# Estimates from a network trained on simulations for possibly hypothetical materials (not calculations)

When the (10-12) facet of Mn$_{4}$Cu$_{2}$Ge$_{9}$Ru$_{2}$Pt (P3m1) is calculated with ML-DFT-r2SCAN, the surface energy is 1.14 J/m2.
When amorphous Fe–Co–Y–P alloy (65 at.% Fe, 22 at.% Co, 3 at.% Y and 10 at.% P) is calculated with ML-DFT-r2SCAN (remark: a learned potential made the glass; the modulus is about 15% above a fully relaxed glass's), the Young's modulus is 141 GPa.